HoHf₆TlC₂N₄ (Pnma, no. 62) | ML-r2SCAN | bulk modulus 199 GPa